Machine-learning estimates, not calculations

HfSiO4, Bi_int^+1, zircon-type / ML-r2SCAN / activation energy for migration: 0.39 eV
wurtzite AlN, single Lu atom replacing Al directly beside one Be atom in place of a host Al atom / estimated HSE06 (remark: shallow levels aren't counted) / 0/-1 thermodynamic level (from VBM): 1.11 eV
TiO2, In interstitial, q = +1, anatase / ML-estimated r2SCAN / kinetic barrier to long-range diffusion: 0.92 eV
β-Ga2O3 (C2/m), In on the Ga sublattice with the Cr interstitial as its nearest neighbour / ML-predicted HSE06 (remark: shallow levels aren't counted) / ε(+3/+2) above the valence band maximum: 1.33 eV
α-quartz SiO2, single Br atom replacing O in the first coordination shell of the C-on-O substitution / estimated HSE06 (remark: shallow levels aren't counted) / position of the +3/+1 level above the VBM: 1.17 eV
zinc-blende GaP, Zr interstitial, q = +2 / ML-predicted HSE06 / migration energy: 1.86 eV
WSe2 (P63/mmc), Ca migration by the interstitial mechanism, bulk 2H, charge +2 / surrogate r2SCAN / hopping barrier for long-range diffusion: 1.45 eV
beta-silicon nitride (P63/m, hexagonal), defect pair of potassium replacing silicon and vanadium in an interstitial position / estimated HSE06 / E_bind (energy cost of separating the pair) for K_{Si}⁰ + vanadium_{i}²⁺ ⇌ (K_{Si}-vanadium_{i})²⁺: 1.69 eV
Hf0.5Zr0.5O2 in hafnia's polar orthorhombic form, with Hf and Zr in alternate (001) planes, Sb substituting for Hf beside substitutional In on the Zr sublattice / ML-estimated HSE06 (remark: shallow levels aren't counted) / transition level below conduction band (+1/0): 5.08 eV
monoclinic ZrO2, Ge on Zr's site next to interstitial Be / estimated HSE06 / complex binding energy with E_F at the host's own trapped hole's level: 0.25 eV
MgO, Fe_Mg bound to a nearest-neighbour Mg vacancy in charge state -3, rock-salt / ML-HSE06 / migration barrier: 1.87 eV
orthorhombic Si2N2O, Sr on Si's site next to interstitial N / surrogate HSE06 / binding energy (positive if they attract) (between neutral defects): 2.16 eV